Predictions of a model fitted to DFT for materials that may not exist:

crystal; symmetry; case; functional; remark; result
orthorhombic Sc14HfNb; Amm2; (211) slab; ML-r2SCAN; -; work function φ 3.32 eV
a-HfO2 with a crystalline TaCoAg2 metal gate; -; -; ML-r2SCAN; "a learned potential made the glass; this method failed a lab check"; effective work function of the metal on the dielectric 3.93 eV
rhombohedral Cs4Al3Se6Cl; R3; -; ML-r2SCAN; -; heat of formation -1.49 eV/atom
perovskite KMgH3(100) covered by 413 MAX phase AlTi4N3(0001); -; -; ML-r2SCAN+rVV10 with HSE06 band edges; this method failed a lab check; φBn 0.81 eV